{"formula": "CsBa₂Te₈IrPd₂", "sg": "No. 166", "xc": "ML-r2SCAN+rVV10", "modulus of rigidity (G) [GPa]": 15}
{"formula": "Fe2As", "sg": "Fm-3m", "xc": "ML-r²SCAN", "average linear thermal expansivity at T = 300 K [ppm/°C]": 15}
{"formula": "lithium selenate", "sg": "No. 14", "xc": "ML-HSE06", "predicted bandgap energy [eV]": 6.1}
{"formula": "Ti", "sg": "Im-3m", "case": "dilute Ca solute", "xc": "ML-r²SCAN", "solution enthalpy referenced to the pure solute element [eV]": 2.0}
{"formula": "SrIn₂BiP₂", "sg": "No. 1", "xc": "ML-r2SCAN+rVV10", "predicted bandgap energy [eV]": 0.0}
{"formula": "Cd₂Ti₅C₂N₅", "sg": "No. 166", "xc": "ML-r²SCAN", "modulus of rigidity (G) [GPa]": 113}
{"formula": "Ni3SnTe5", "sg": "P2/m", "case": "Te and Sn on each other's sites, charge: 0", "xc": "ML-r2SCAN+rVV10", "formation energy of a close antisite pair [eV]": 0.6}
{"formula": "interface of Bi₀.₅La₀.₅LuO₃ with PbSnO₃, pseudomorphic on KTa₀.₅Sb₀.₅O₃(001)", "xc": "an ML model of a dielectric-dependent hybrid + spin-orbit coupling", "remark": "this method failed a lab check", "ΔE_v (La₀.₅Bi₀.₅LuO₃ relative to PbSnO₃) [eV]": 0.6}
{"formula": "C7H19IN2", "sg": "P21", "case": "I on C's site, in the growth that favours it most", "xc": "ML-r2SCAN with HSE06 band edges", "remark": "further charges may be stable", "E_form (E_F at midgap) [eV]": 3.1}
{"formula": "Y on amorphous HfSiO4", "xc": "ML-r²SCAN", "remark": "a learned potential made the glass; this method failed a lab check", "effective work function [eV]": 3.7}
{"formula": "NpPtSb", "sg": "No. 216", "case": "temperature: 300", "xc": "ML-r²SCAN", "average lattice thermal conductivity κ_L at 300 K without isotope scattering (Boltzmann transport equation, r2SCAN) [W/(m K)]": 3}
{"formula": "a-AgGaSb (atomic ratio Ag:Ga:Sb = 41:24:35)", "xc": "ML-r²SCAN", "remark": "a learned potential made the glass", "static relative permittivity ε_r": 26}
{"formula": "Hf5Fe4Pt", "sg": "P4/mmm", "case": "(221) surface", "xc": "ML-r²SCAN", "work function Φ [eV]": 3.9}
{"formula": "C₂₄H₃₂N₂O₄", "sg": "No. 2", "xc": "ML-r2SCAN+rVV10", "effective mass of holes [mₑ]": 10}
{"formula": "Rb₄OF₂", "sg": "No. 65", "xc": "ML-r2SCAN+rVV10", "static relative permittivity": 8}
{"formula": "Sr₃CoCu₈Ge₄S₁₆", "sg": "No. 4", "case": "sulfur self-interstitial", "xc": "ML-r2SCAN+rVV10 with HSE06 band edges", "remark": "further charges may be stable", "transition level ε(+/0) measured from the VBM [eV]": 0.4}